# Surrogate-model predictions for possibly hypothetical materials (not calculations)

## AgBi<sub>2</sub>CuO<sub>2</sub>Se<sub>2</sub> (P-4m2)
ML-HSE06 hybrid DFT results
estimated direct band gap with SOC: 1.0 eV

## K12I3ClF32 (P21/m)
ML-HSE06 hybrid DFT results
estimated direct band gap with SOC: 3.7 eV

## KHgF3 (Pm-3m)
ML-HSE06 hybrid DFT results
estimated direct band gap with SOC: 4.2 eV

## PdNF (P-1)
ML-HSE06 hybrid DFT results
estimated direct band gap with SOC: 1.7 eV

## Nb<sub>7</sub>Bi<sub>9</sub>Mo<sub>3</sub>O<sub>40</sub> (P1)
ML-GW (G0W0 from r2SCAN) results
estimated direct band gap with SOC: 3.9 eV

## Sn<sub>2</sub>SeS (R3m)
ML-HSE06 hybrid DFT results
estimated direct band gap with SOC: 1.1 eV

## NaTl<sub>3</sub>Cr<sub>2</sub>S<sub>8</sub> (Pm)
ML-HSE06 hybrid DFT results
estimated direct band gap with SOC: 1.2 eV

## AcSbOSe<sub>2</sub> (P4/nmm)
ML-r2SCAN+rVV10 results
estimated direct band gap with SOC: 0.1 eV

## Ca<sub>3</sub>BiI (C2)
ML-GW (G0W0 from r2SCAN) results
estimated direct band gap with SOC: 1.4 eV

## KTlO<sub>2</sub> (R-3m)
ML-GW (G0W0 from r2SCAN) results
estimated direct band gap with SOC: 2.4 eV

## CsHf2I9 (P2/c)
ML-r2SCAN+rVV10 results
estimated direct band gap with SOC: 2.1 eV

## PtP<sub>2</sub>Se<sub>6</sub> (R3)
ML-HSE06 hybrid DFT results
estimated direct band gap with SOC: 1.6 eV

## KNaLa2V2O8 (P4mm)
ML-HSE06 hybrid DFT results
estimated direct band gap with SOC: 2.6 eV

## HgGeN<sub>2</sub> (Pna2<sub>1</sub>)
ML-GW (G0W0 from r2SCAN) results
estimated direct band gap with SOC: 1.3 eV

## NaSb (P21/c)
ML-HSE06 hybrid DFT results
estimated direct band gap with SOC: 1.0 eV

## Nd2NTeF (I-4m2)
ML-HSE06 hybrid DFT results
remark: 4f levels left out
estimated direct band gap with SOC: 2.1 eV

## Ac2H4Se (R-3m)
ML-r2SCAN meta-GGA results
estimated direct band gap with SOC: 3.2 eV

## MgHTe (C2/m)
ML-r2SCAN+rVV10 results
estimated direct band gap with SOC: 3.2 eV

## CuGa<sub>3</sub>Sb<sub>2</sub>Se<sub>2</sub> (P-4m2)
ML-HSE06 hybrid DFT results
estimated direct band gap with SOC: 0.4 eV

## YSnF<sub>7</sub> (P2<sub>1</sub>/c)
ML-HSE06 hybrid DFT results
estimated direct band gap with SOC: 7.7 eV

## CsK<sub>2</sub>HTe (P4/mmm)
ML-HSE06 hybrid DFT results
estimated direct band gap with SOC: 3.2 eV

## BaYKTe<sub>2</sub>Se (Cmcm)
ML-HSE06 hybrid DFT results
estimated direct band gap with SOC: 2.0 eV

## LiCN (Pnma)
ML-HSE06 hybrid DFT results
estimated direct band gap with SOC: 7.5 eV

## Rb<sub>2</sub>BeGeTe<sub>4</sub> (I-42m)
ML-r2SCAN+rVV10 results
estimated direct band gap with SOC: 0.8 eV